Estimates from a network trained on simulations (not calculations)

With ML-r2SCAN+rVV10 with HSE06 band edges, we obtain for Pm-3m ScPt3(110) on Cmcm InI(010) (remark: this method failed a lab check) a Schottky barrier height for electrons of 0.82 eV.